# Machine-learning estimates for possibly hypothetical materials (not calculations)

Within ML-r²SCAN and r²SCAN+rVV10, CdLu2Se4 (Fd-3m, cubic) is found to have an electronic permittivity of 6.58. Within ML-PBEsol+U, Sr2MnWO6 (Fm-3m) is found to have an electronic permittivity of 4.87. Within ML-HSE06, NaHg2GaTe4 (I-42m) is found to have an electronic permittivity of 8.7. Within ML-r2SCAN, AlLaSiO (P3m1, trigonal) is found to have an electronic permittivity of 12.2. Within ML-r²SCAN+U, CoVTeO6 (P-31c, trigonal) is found to have an electronic permittivity of 6.46. Within ML-r²SCAN and r²SCAN+rVV10, Ca7SrBa16As2P14 (P4mm, tetragonal) is found to have an electronic permittivity of 7.06. MgCo2(AsO4)2 (P21/c) was studied in ML-r²SCAN+U and HSE06, where its electronic permittivity equals 3.07. Within ML-r2SCAN, Bi2YNa3 (Ibam, orthorhombic) is found to have an electronic permittivity by r2SCAN of 9.0. Within ML-HSE06, Tl6Ge2O7 (P-3, trigonal) is found to have an electronic permittivity of 5.00. TlKCO3 (C2/c, monoclinic) was studied in ML-r2SCAN, where its electronic permittivity equals 3.17. Within ML-r2SCAN, SrCdO2 (P31m) is found to have an electronic permittivity by r2SCAN of 4.00. Sn4NaK3S6 (I-42m, tetragonal) was studied in ML-r2SCAN, where its electronic permittivity by r2SCAN equals 5.69. Ge2SnSe6 (C2/c, monoclinic) was studied in ML-HSE06, where its electronic permittivity equals 6.73. Within ML-HSE06, Pr(HCS2)3 (R3m, rhombohedral) is found to have an electronic permittivity of 3.77. ZnLiAs (F-43m, cubic) was studied in ML-r²SCANh, where its electronic permittivity equals 9.4. Within ML-HSE06, AgAsO2 (Imm2) is found to have an electronic permittivity of 3.96. Within ML-r²SCAN+U and HSE06, FeBiO3 (R3c) is found to have an electronic permittivity of 6.27. Lu2SiI2 (R-3m, rhombohedral) was studied in ML-r2SCAN, where its electronic permittivity by r2SCAN equals 10.8. Within ML-r2SCAN, Nb2TaRb3O6F6 (Pc, monoclinic) is found to have an electronic permittivity of 3.32. Within ML-HSE06, V3TlO8 (P-1, triclinic) is found to have an electronic permittivity of 4.58. AuAl2N3 (Cc) was studied in ML-HSE06, where its electronic permittivity equals 6.46. InBiS3 (Ama2, orthorhombic) was studied in ML-HSE06, where its electronic permittivity equals 7.78. Ba4OS3 (Pmm2, orthorhombic) was studied in ML-r2SCAN, where its electronic permittivity equals 4.34. Within ML-r²SCAN and HSE06, Ti2MgO5 (C2/c, monoclinic) is found to have an electronic permittivity of 4.72. TiMn3MgO8 (C2/m, monoclinic) was studied in ML-r²SCAN+U and HSE06, where its electronic permittivity equals 4.64. Ta2Ca3O8 (C2/c, monoclinic) was studied in ML-HSE06, where its electronic permittivity equals 3.40. Within ML-r2SCAN, Mg7Ba6F26 (Immm, orthorhombic) is found to have an electronic permittivity by r2SCAN of 2.25. Within ML-HSE06, AcSrNO (P1, triclinic) is found to have an electronic permittivity of 4.88. Within ML-HSE06, Na2CaF4 (I4_1/a, tetragonal) is found to have an electronic permittivity of 1.94. Be3CaO4 (P-62c, hexagonal) was studied in ML-r2SCAN, where its electronic permittivity equals 3.01. KInCoO3 (C2/m) was studied in ML-HSE06, where its electronic permittivity equals 3.68. BaMn3W2O10 (Pm) was studied in ML-HSE06, where its electronic permittivity equals 4.30.